Calculated results with some random noise added

{"compound": "wurtzite GaN", "space_group": "P63mc", "system": "Al occupying one Ga site directly beside the Mn-on-Ga substitution", "method": "approximate HSE06", "transition level above valence band (0/-1) [eV]": 1.16}